In contrast, Hf0.5Sb0.32S1.68N0.5 has an ML-estimated direct gap of 2.43 eV.
In contrast, TlGeSe2 has an ML-estimated direct gap of 1.29 eV.